According to ML-r²SCAN, RuSiO5 in P4/nmm has a rigidity modulus of 58 GPa.
According to ML-r2SCAN+U, Ni2ReCu9O11 in C2 has a rigidity modulus of 25.7 GPa.
According to ML-r²SCAN, the (0001) surface of GaInSb4 in P-3m1 has a surface energy per unit area of 0.11 J m⁻².
According to ML-HSE06 + SOC, an indium phosphide/InxGa1−xAs (x = 0.125) heterostructure, (001) orientation, at the in-plane lattice constant of In0.25Al0.75As (remark: this method failed a lab check) has a valence band offset (InP relative to In0.125Ga0.875As) of -0.41 eV.
At the ML-r²SCAN level, CdZr on amorphous ZrO2 (remark: a learned potential made the glass) shows a work per unit area to separate the interface without relaxation of 2.16 J m⁻².
According to ML-HSE06 + SOC, a ZnS1−xTex (x = 0.375)/InxAl1−xAs (x = 0.3125) heterostructure, (001) orientation, at the in-plane lattice constant of GaAs (remark: this method failed a lab check) has a conduction band offset (In0.3125Al0.6875As relative to ZnS0.625Te0.375) of 0.04 eV.
At the ML-r²SCAN level, Sn2ZnPd2Mg in P-3m1 shows an unscreened plasma frequency of 6.49 eV.
According to ML-r2SCAN+rVV10, the (101) surface of EuPd2Bi2 in P4/nmm has a work function of 3.42 eV.
At the ML-r²SCAN level, amorphous Si80Ti20 oxide (remark: a learned potential made the glass) shows a low-frequency dielectric constant of 5.05.
According to ML-r²SCAN, Mg8ScY2 in C2/m has a rigidity modulus of 20.8 GPa.
According to ML-HSE06 + SOC, a Si1−xGex (x = 0.3125)/Si1−xGex (x = 0.6875) heterostructure, (001) orientation, at the in-plane lattice constant of GaAs (remark: this method failed a lab check) has a conduction band offset (Si0.3125Ge0.6875 relative to Si0.6875Ge0.3125) of 0.36 eV.
At the ML model of the study of adsorption in HSE06 (starting from r2SCAN's structures) level, the (12-32) surface of Ca3Au2 in R-3 shows a HSE06-calculated hydrogen adsorption energy ΔE_H of -0.60 eV.
At the ML-r²SCAN level, an Al3Ag/a-ZrO2 stack (remark: a learned potential made the glass; this method failed a lab check) shows a Φm,eff of 3.61 eV.
At the ML-r²SCAN level, the (110) surface of Hf3Ca2S8 in C2/m shows a VBM depth below vacuum of 6.19 eV.
According to ML-r2SCAN+U+rVV10, SnCu2RbCl8 in P-1 has a hole effective mass mh* of 9.7 m₀.
According to ML-r2SCAN+rVV10, the titanium nitride (001)–alumina(0001) (corundum type) interface (remark: this method failed a lab check) has an ideal work of separation of 1.09 J m⁻².